{"compound": "Sc2Hg3In3(110) surface", "space_group": "Pmmm, No. 47", "method": "ML-r2SCAN+rVV10", "work function [eV]": 4.14}
{"compound": "KP3", "space_group": "Ibam, No. 72", "method": "ML-r2SCAN+D4", "bulk modulus K [GPa]": 18.3}
{"compound": "Hf0.2Ti0.8O2 deposited on WSe2 monolayer", "method": "ML-r2SCAN with hybrid band edges", "remark": "a learned potential made the glass; this method failed a lab check", "conduction band offset (barrier for electrons) [eV]": -0.15}
{"compound": "ZrO2 covered by crystalline Hf3ZrN4", "method": "ML-r2SCAN", "remark": "a learned potential made the glass", "rigid work of separation [J/m2]": 2.94}
{"compound": "Zn5Ta4O15(0001) surface", "space_group": "P-3m1, No. 164", "method": "ML-LDA", "IP [eV]": 7.00}
{"compound": "junction between β-Ga1.25Al0.75O3 and β-In0.5Al1.5O3, strained to β-Al0.25In0.25Ga1.5O3 (010)", "method": "an ML model of a dielectric-dependent hybrid + spin-orbit coupling", "remark": "this method failed a lab check", "valence band offset (β-Al0.75Ga1.25O3 relative to β-Al1.5In0.5O3) [eV]": 0.28}
{"compound": "MgCr2Fe3Re(PO4)6", "space_group": "P1, No. 1", "method": "ML-r2SCAN+U", "predicted bandgap [eV]": 0.89}
{"compound": "C8H24As2P4", "space_group": "P21/c, No. 14", "method": "ML-r2SCAN+rVV10", "hole eff. mass [m0]": 3.14}